* R-3m PtCoO2(01-12) on C2/c Y2GeO5(10-1): ML-r2SCAN+rVV10 with HSE06 band edges (remark: this method failed a lab check) n-SBH 2.58 eV
* P63/mmc AuSn(10-10) on Fdd2 PtF4(010): ML-r2SCAN+rVV10 with HSE06 band edges (remark: this method failed a lab check) n-SBH 1.17 eV
* Fd-3m LuIr2(100) on F-43m zinc sulfide (100): ML-r2SCAN+rVV10 with HSE06 band edges (remark: this method failed a lab check) n-SBH 1.54 eV
* Fd-3m LiGa(111) on Ibam silicon diselenide (100): ML-r2SCAN+rVV10 with HSE06 band edges (remark: this method failed a lab check) n-SBH 0.19 eV
* Fm-3m aluminum(110) on R-3m cadmium cyanamide (11-20): ML-r2SCAN+rVV10 with HSE06 band edges (remark: this method failed a lab check) n-SBH 1.34 eV
* Fm-3m triiron silicide (110) on P2_12_12_1 KAs(001): ML-r2SCAN+rVV10 with HSE06 band edges (remark: this method failed a lab check) n-SBH 0.93 eV
* I4/mmm tungsten disilicide (001) on I-42d zinc tin antimonide (100): ML-r2SCAN+rVV10 with HSE06 band edges (remark: this method failed a lab check) n-SBH 0.40 eV
* P6_3/mmc palladium monotelluride (10-10) on R-3c gallium oxide (10-11), coincidence cell 3: ML-r2SCAN+rVV10 with HSE06 band edges (remark: this method failed a lab check) n-SBH 1.26 eV